Estimated by a model fitted to DFT

| formula | space group | case | theory | result |
|---|---|---|---|---|
| baddeleyite-type HfO2 | - | Ta-Fe pair (TaHf–FeHf) | ML-HSE | E_bind for (Fe(Hf)-Ta(Hf))′′ formed from Fe(Hf)′′ + Ta(Hf)^× (energy released on pairing) 0.16 eV |
| zinc-blende GaP | F-43m | Ba on Ga's site next to Mg on Ga's site | ML-HSE | E_bind for (Ba(Ga)-Mg(Ga))′′ formed from Ba(Ga)′ + Mg(Ga)′ (energy released on pairing) -0.26 eV |
| alpha-Al2O3 | #167 | Cl-As pair (ClO–AsO) | ML-predicted HSE | E_bind for (As(O)-Cl(O))^•• formed from As(O)^• + Cl(O)^• (energy released on pairing) 0.29 eV |
| HfZrO4 | Pc | Al on Hf's site next to Sr on Hf's site, an ordered alloy | ML-predicted HSE | E_bind for Fermi level in the middle of the gap (energy released on pairing) 0.09 eV |
| diamond cubic Si | #227 | Ni-Pt pair (Ni(i)–Pt(Si)) | ML-estimated HSE | E_bind for (Pt(Si)-Ni(i))^× formed from Pt(Si)^× + Ni(i)^× (energy released on pairing) 0.53 eV |
| monoclinic Ga2O3 | - | Na-Ge pair (NaGa–GeGa) | ML-predicted HSE | E_bind for neutral pair from neutral constituents (energy released on pairing) 3.69 eV |
| monoclinic ZrO2 | #14 | Fe-Re pair (Fe(i)–Re(Zr)) | estimated HSE | E_bind for Fermi level at the conduction band minimum (energy released on pairing) 0.72 eV |
| quartz (SiO2) | #154 | Cu-vacancy pair (Cu(i)–V(O)) | estimated HSE | E_bind for neutral pair from neutral constituents (energy released on pairing) 1.78 eV |
| Ge-I | - | H-Te pair (H(i)–Te(Ge)) | ML-estimated HSE | E_bind for (Te(Ge)-H(i))^• formed from Te(Ge)^•• + H(i)′ (energy released on pairing) 1.3 eV |
| wurtzite AlN | #186 | Re-Li pair (ReAl–LiAl) | ML-predicted HSE | E_bind for (Li(Al)-Re(Al))′′ formed from Li(Al)′′ + Re(Al)^× (energy released on pairing) 0.29 eV |
| 2H-MoS2 | #194 | I-Ca pair (IS–CaMo) | ML-predicted HSE | E_bind for (Ca(Mo)-I(S))′ formed from Ca(Mo)′′ + I(S)^• (energy released on pairing) 1.06 eV |
| wurtzite GaN | - | Ga-Cu pair (Ga(i)–Cu(Ga)) | ML-estimated HSE | E_bind for Fermi level at the conduction band minimum (energy released on pairing) 2.68 eV |